Source of all values: a machine-learned model estimating the named method's output, not calculations or measurements. Some random noise has been added.

Density functional theory with estimated HSE06 puts the binding energy (separated minus paired, all defects neutral) for Re at a site normally held by Ge and Re occupying one Ge site on neighbouring sites in Ge (Fd-3m) at about 1.4 eV.
In the estimated HSE06 description of the 1NN complex of Mg substituting for Ge with As at a site normally held by Ge in SiGe, ordered as zinc blende (the real alloy is random), the neutral binding energy (referenced to the two isolated neutral defects, positive if pairing is favoured) is 1.8 eV.
Estimated HSE06 predicts the interstitial detachment energy (cost of moving the added interstitial far from the cluster, all species neutral) for Si (Fd-3m) containing the F_i defect attached to a vacancy whose nearest neighbours include three Ga to be 3.1 eV.
The estimated HSE06 result for the pair binding energy (energy of the isolated neutral defects minus that of the neutral pair) of a pair of adjacent defects in SiGe (F-43m) comprising Fe on the Si sublattice and the Na_Si substitutional defect is 0.8 eV.
